LiH4IO6·H2O (P-1)
functional: ML-r2SCAN
predicted gap slope with log volume: -1.38 eV

Ca2Sr2Bi2Se (I4/mmm)
functional: ML-r2SCAN+rVV10
predicted gap slope with log volume: 0.37 eV

Sn7F18 (P-1)
functional: ML-r2SCAN+U
predicted gap slope with log volume: 1.70 eV

MgCdSi2P4 (I-4)
functional: ML-r2SCAN+rVV10
predicted gap slope with log volume: 2.19 eV

RaNi2Ti2O7 (Fmm2)
functional: ML-r2SCAN+U
predicted gap slope with log volume: 2.84 eV

C15H12N2OS (P-1)
functional: ML-r2SCAN+rVV10
predicted gap slope with log volume: 1.24 eV

Tl10Hg3Cl16 (I4/m)
functional: ML-r2SCAN+rVV10
predicted gap slope with log volume: 3.42 eV

AlSb2Te4RhSe4 (C2/m)
functional: ML-r2SCAN+rVV10
predicted gap slope with log volume: 2.66 eV

In5CuAsAuSe4S6 (Cc)
functional: ML-r2SCAN+rVV10
predicted gap slope with log volume: -1.18 eV

CaSi(AsO4)2 (I-4m2)
functional: ML-r2SCAN
predicted gap slope with log volume: -4.47 eV

Ca2Ti3O8 (P63mc)
functional: ML-r2SCAN
predicted gap slope with log volume: -1.50 eV